Estimates from a network trained on simulations for materials that may not exist (not first-principles results)

MnAl₂Si₃S₈ in P222₁ by ML-r2SCAN+rVV10 and PBEsol+U -> highest piezoelectric harvester figure of merit 0.23 GPa
GeIrO₄ in Cmmm by ML-SCAN -> net magnetization 0.010 T